Surrogate-model predictions

Within ML-estimated r²SCAN, interstitial Sb (Sbᵢ) diffusion in monoclinic zirconia (ZrO₂) in P2₁/c, no. 14 (monoclinic, q=+1) is found to have a migration barrier of 2.29 eV.
A defect pair of the C self-interstitial and Cl replacing Si in 4H-silicon carbide in P6₃mc, no. 186 was studied in ML-predicted HSE, where its binding energy (positive if they attract) (Cl_Si(+1) + C_i(+1) → Cl_Si–C_i(+2)) equals 2.54 eV.